Q: What does ML-r²SCAN+rVV10 give for the VSe2–monolayer ZrNCl interface?
A: The unrelaxed work of separation is 0.24 J/m².

Task: estimate the ML-hybrid DFT (HSE06) result for a Te-on-Al antisite in Al1 Rb1 Te2 in C2/c (remark: further charges may be stable).
Answer: transition level above valence band (+1/0) 0.89 eV

Task: estimate the ML-DFT (r2SCAN) result for Au3 Co2 Ga3 In1 Lu1 in Cmcm.
Answer: plasma frequency 3.42 eV

Q: What does ML-HSE06+SOC give for an InAs0.875Sb0.125/In0.0625Al0.9375Sb heterostructure, strained to GaSb (110) (remark: this method failed a lab check)?
A: The electron barrier from the first layer into the second is 1.36 eV.

Task: estimate the ML-DFT (r2SCAN) result for Ag1 In12 Pd2 Sc15 in P4mm.
Answer: shear modulus 37.1 GPa

Task: estimate the ML-r²SCAN with HSE06 band edges result for ErAu on SiGe(110) (remark: this method failed a lab check; 4f levels left out).
Answer: electron barrier 0.60 eV

Task: estimate the ML-hybrid DFT (HSE06) result for the (111) surface of strontium orthogermanate in Fddd (from the bulk band edges).
Answer: ionization potential 4.68 eV

Task: estimate the ML-evGW0 result for Ca2 Se3 Sn1 in P-3m1.
Answer: estimated band gap 2.33 eV

Task: estimate the ML-DFT (PBEsol) result for HoGaO2 in R-3m.
Answer: bulk modulus 109 GPa

Task: estimate the ML-DFT (r2SCAN) result for the (110) surface of Cu2AtI in I-42d.
Answer: surface energy 0.10 J/m²

Q: What does ML-DFT (r2SCAN) give for the (001) surface of Ga2 Hf1 Ir3 Ni2 Pt3 Ti1 in P-4m2?
A: The surface energy is 2.22 J/m².

Task: estimate the ML-r²SCAN with HSE06 band edges result for Gd incorporated on the Mg sublattice in magnesium nitride in Ia-3 (growth conditions giving the lowest defect formation energy) (remark: further charges may be stable).
Answer: formation energy with Fermi level in mid gap 0.25 eV

Q: What does ML-r²SCAN+U give for F8 Fe2 Pd1 in P-1?
A: The bulk modulus is 47.6 GPa.

Q: What does ML-r²SCAN+rVV10 with HSE06 band edges give for Re (0001) in contact with LaAlO3 (11−20) (rhombohedral perovskite type)?
A: The electron barrier is 1.56 eV.

Q: What does ML-DFT (r2SCAN) give for the (10-12) surface of K7 S12 Sc4 V1 in P3m1?
A: The surface energy is 0.34 J/m².

Task: estimate the ML-DFT (r2SCAN) result for the (111) surface of Au1 Os1 Sc2 in Fm-3m.
Answer: work function 3.64 eV